Estimates for ideal, clean interfaces

Within surrogate r2SCAN+rVV10, the orthorhombic WTe2(001)/hexagonal Ti5Si3(10-11) interface is found to have a work of separation per unit area of 1.44 J m-2. the orthorhombic FeP2(010)/orthorhombic Si2N2O(100) interface was studied in surrogate r2SCAN+rVV10, where its work of separation per unit area equals 2.35 J m-2. the cubic Li2S(111)/trigonal Mg4Nb2O9(0001) interface was studied in surrogate r2SCAN+rVV10, where its work of separation per unit area equals 1.11 J m-2. the tetragonal W5Si3(101)/cubic LaRh2(111) interface was studied in surrogate r2SCAN+rVV10, where its work of separation per unit area equals 3.46 J m-2.